Values estimated by a neural network (not calculations):

| compound | space group | method | remark | highest phonon wavenumber at q = 0 (without LO–TO splitting) [cm⁻¹] |
|---|---|---|---|---|
| CoRuAsO₆ | P3̄1c | ML-r2SCAN+U | without LO-TO splitting | 705 |
| dibarium germanate (Ba₂GeO₄) | P2₁/c | ML-r²SCAN | without LO-TO splitting | 765 |
| BaAl₂P₂ | P2₁/c | ML-r²SCAN | without LO-TO splitting | 432 |
| Ca₃C₃Se | P1 | ML-r²SCAN | without LO-TO splitting | 1685 |
| BaCa₂Ga₁₄Sn₃Se₂₀ | P3̄m1 | ML-r2SCAN+rVV10 | without LO-TO splitting | 307 |
| RTA (RTA) | - | ML-r²SCAN | without LO-TO splitting | 963 |
| Ti₂PoSe₆ | C2 | ML-r2SCANh | without LO-TO splitting | 297 |
| C₄H₈BLiO₄ | C2/c | ML-r2SCAN+rVV10 | without LO-TO splitting | 3222 |
| Ti₈CCr₇ | Fm3̄m | ML-r²SCAN | without LO-TO splitting | 482 |
| LiFeO2 | Pnma | ML-r2SCAN+U | without LO-TO splitting | 676 |
| ZnGe(BO₃)₂ | Pccn | ML-r2SCAN+U | without LO-TO splitting | 1312 |
| LaSi₂Sb₂AuO₁₂ | P4/mmm | ML-PBE0 | without LO-TO splitting | 959 |
| LaYIn6O12 | P21/m | ML-r²SCAN | without LO-TO splitting | 636 |
| niobium hemicarbide (Nb₂C) | Pnma | ML-r²SCAN | without LO-TO splitting | 663 |
| Bi₂CdS₄ | R3̄m | ML-r²SCAN | without LO-TO splitting | 271 |
| TlCuSe | P4/nmm | ML-r2SCAN+rVV10 | without LO-TO splitting | 170 |
| NbCoNiGa | F4̄3m | ML-r²SCAN | without LO-TO splitting | 236 |
| Ca2ZnO3 | C2/c | ML-r²SCAN | without LO-TO splitting | 625 |
| LiZn₂O₂F | Cmc2₁ | ML-r²SCAN | without LO-TO splitting | 631 |
| barium molybdate(VI) (BaMoO₄) | I4₁/amd | ML-r²SCAN | without LO-TO splitting | 921 |
| yttrium digermanate (Y₂Ge₂O₇) | Fd3̄m | ML-r2SCAN0 | without LO-TO splitting | 783 |
| Cu₂ZnMnSe₄ | I4̄2m | ML-r²SCAN | without LO-TO splitting | 248 |
| AlZnCo7Cu4O14 | Pm | ML-r2SCAN+U | without LO-TO splitting | 707 |
| Ba₃NiPtO₆ | R3̄c | ML-r2SCAN+U | without LO-TO splitting | 593 |
| ZnTlInTe₃ | Cmcm | ML-r2SCAN+rVV10 | without LO-TO splitting | 192 |
| C10H6Cl6CoAs2 | P-4b2 | ML-r2SCAN+rVV10 | without LO-TO splitting | 2987 |
| CsGdTl₃F₁₃ | P2₁/m | ML-r²SCAN | without LO-TO splitting | 521 |
| PoGeTeO₆ | P312 | ML-r²SCAN | without LO-TO splitting | 659 |
| iron dichloride (FeCl₂) | P3̄m1 | ML-r2SCAN+rVV10 | without LO-TO splitting | 271 |
| ZnScO₂ | P6̄m2 | ML-r2SCANh | without LO-TO splitting | 648 |
| RbCl | Fm-3m | ML-r2SCAN+rVV10 | without LO-TO splitting | 132 |
| RbPd₄Se₂ | Cmmm | ML-r2SCAN+rVV10 | without LO-TO splitting | 225 |